# Estimates from a network trained on simulations for known or invented materials

According to ML-DFT (r2SCAN), NaLaSn2(P2Se6)(P2Mg6) [P1, #1] has a bulk modulus B0 of 46 GPa.
According to ML-DFT (PBEsol), Ti4GeAs7 [Pm, #6] has a bulk modulus B0 of 122 GPa.